All results below come from a machine-learned surrogate that estimates what the named method would give; none is a calculation or measurement. Some random noise has been added.

With ML-r2SCAN, the relaxed adhesion energy (work per area to split the interface, minimized over which surface keeps the impurity) for an interface holding 13.5 atoms of B per square nanometre between Cr(110) and rock salt-type ZrN(110) (remark: not checked against measurements) is 4.04 J/m2.
ML-r2SCAN relaxed work of separation (impurity left on the energetically preferred surface) for a film of CuAu(101) on molybdenum disilicide-type WSi2(101) with Al at a coverage of 2/3 ML at the interface (remark: not checked against measurements): 2.71 J/m².
Note that the ML-r2SCAN relaxed separation work for TiAl(101) on Pd-ended PdCoO2(0001) (delafossite structure) with O impurities at 8.8e14 cm⁻² between them (remark: not checked against measurements) is 3.10 J/m².
ML-r2SCAN+rVV10 | the Tl(0001)/Al-ended aluminium diboride-type AlB2(0001) junction incorporating 4.3 atoms/nm² of H (remark: this method has passed no lab check, and failed one on pairs that react) | relaxed interfacial work of separation | 0.7 J/m2
We report the ML-r2SCAN relaxed separation work (lower of the values for leaving the impurity on the film or on the substrate) for an overlayer of Be(0001) on Ti-ended aluminium diboride-type TiB2(0001) with S at an areal density of 4.7 nm^-2 at the buried interface (remark: not checked against measurements) as 0.5 J/m².
System: Au(111) on SrO-ended cubic perovskite-type SrTiO3(001) with 3/4 ML of O where the two meet (remark: not checked against measurements); functional: ML-r2SCAN; work of separation (relaxed, with the impurity staying on whichever surface gives the lower energy): 0.8 J/m2.
ML-r2SCAN puts the relaxed separation work for Pd(001) bonded to YOF(0001) (rhombohedral oxyfluoride structure) with 0.33 ML of C in between (remark: not checked against measurements) at about 0.3 J/m2.
The table lists the ML-r2SCAN+rVV10 separation energy per unit area (after relaxation, impurity kept on the side that minimizes the energy) for Cr(110) in contact with MgO(001) (rock salt structure) across an interface containing 8.8 O atoms per square nanometre (remark: this method failed a lab check: a work of adhesion's change between two substrates) as 0.55 J/m².
ML-r2SCAN+rVV10 relaxed work of adhesion for the Au(001)/rock salt-type VC(001) interface with an amount of Cr equivalent to 0.91 ML (remark: this method has passed no lab check, and failed one on pairs that react): 3.72 J/m².
The ML-r2SCAN+rVV10 value of the interfacial work of separation (both surfaces relaxed, impurity retained by the one that binds it more strongly) for Cu(001) on rock salt-type TaN(001) with 1.2e15 atoms/cm² of F between them (remark: this method has passed no lab check, and failed one on pairs that react) is 0.91 J/m².
The entry for the AgMg(110)-on-LaScO3(100) (orthorhombic perovskite structure) interface carrying B impurities at 4.4e14 cm⁻² (remark: not checked against measurements) records the ML-r2SCAN work of separation as about 1.2 J/m2.
If you need the interfacial work of separation (both surfaces relaxed, impurity retained by the one that binds it more strongly) for a layer of Cd(0001) on a substrate of B-ended aluminium diboride-type AlB2(0001) with O at a coverage of 3/4 ML sandwiched between them (remark: this method has passed no lab check, and failed one on pairs that react), ML-r2SCAN+rVV10 gives about 0.4 J/m2.
The ML-r2SCAN result for the relaxed separation work (lower of the values for leaving the impurity on the film or on the substrate) of the interface between Sn(100) and ZnO(10-10) (wurtzite structure) containing F at 1/3 monolayer coverage (remark: not checked against measurements) is about 0.8 J/m2.
Going by ML-r2SCAN, the work of separation (relaxed separated slabs minus the joined interface, per unit area, with the impurity on its preferred side) for Pt3Sn(111) deposited over 1.4e15 atoms/cm² of S on MgF2(101) (rutile structure) (remark: not checked against measurements) should be about 0.16 J/m².
Here the relaxed separation work for an interface holding C at a dose of 4.8e14 cm^-2 between Cr(110) and TaC(110) (rock salt structure) (remark: not checked against measurements) is given by ML-r2SCAN as 4.5 J/m2.
